Properties predicted by machine learning (not simulated directly):

Calculations on non-crystalline Sb3Te7 with ML-DFT-HSE06 (remark: a learned potential made the glass) yield a predicted E_gap (excl. tail states) of 1.1 eV.
With ML-DFT-r2SCAN, we obtain for SnHgS3 [C222_1] a hole mass of 1.2 mₑ.
Calculations on Cd2KCsSb2 [P-3m1] with ML-r2SCAN+rVV10 yield a hole mass of 0.30 mₑ.
Calculations on Sn2Pd2Sr [P4/nmm] with ML-DFT-r2SCAN yield a predicted band gap of 0.0 eV.
Calculations on Sc7Te2AsS7 [Pc] with ML-r2SCAN+rVV10 yield an electron band mass of 0.6 mₑ.
Calculations on the AcRu3 (0001) surface [R-3m] with ML-RPBE yield a DFT-RPBE adsorption energy E_ads of C of 2.1 eV.
With ML-DFT-r2SCAN, we obtain for crystalline HfAlC2 on amorphous Al2O3 with 7 O/nm² between them (remark: a learned potential made the glass; this method failed a lab check) a WF_eff of 4.7 eV.
With ML-DFT (LDA), we obtain for the HfCa3BaN4 (10-17) surface [R-3m] a surface energy σ of 0.9 J/m2.
With ML-r2SCAN+rVV10, we obtain for non-crystalline Al25.2Zr13.2Hf4.3O26.4N30.9 (remark: a learned potential made the glass) a formation energy per atom (E_form) of -2.3 eV/atom.
Calculations on the (0001) surface of Y3SnAs2 [P-3m1] with ML-DFT-r2SCAN yield a surface energy σ of 1.2 J/m2.
With an ML model of a dielectric-dependent hybrid+SOC, we obtain for the La0.5Bi0.5Sc0.25Lu0.75O3/SrZr0.5Hf0.5O3 heterojunction, (001) orientation, at the in-plane lattice constant of LaSc0.5Lu0.5O3 (remark: this method failed a lab check) a band offset CBM(SrZr0.5Hf0.5O3) − CBM(La0.5Bi0.5Sc0.25Lu0.75O3) of 1.0 eV.
Calculations on NbTlSe3 [P2_12_12_1] with ML-r2SCAN+rVV10 yield an electron band mass of 0.8 mₑ.
With ML-DFT-r2SCAN, we obtain for MgCu2SiTe2S2 [Pmn2_1] a static dielectric constant ε0 of 10.
Calculations on AlInSr2Ge [Pmmn] with ML-DFT-r2SCAN yield a predicted band gap of 0.0 eV.
With ML-DFT-PBEsol, we obtain for HfTi2Cr3 [Cmmm] a formation energy per atom of 0.1 eV/atom.
With ML-DFT-r2SCAN, we obtain for a neutral Ru vacancy in Cu7Ru [Fm-3m] (Ru-rich limit) a formation energy of 0.6 eV.